Machine-learning estimates, not calculations

Task: estimate the estimated r2SCAN+rVV10 result for the SrS(100)/Sr4P2O(001) interface.
Answer: work of interfacial separation 0.53 J m⁻²

Q: What does estimated r2SCAN+rVV10 give for the ZrS2(0001)/BaTiF6(11-20) interface?
A: The work of interfacial separation is 0.19 J m⁻².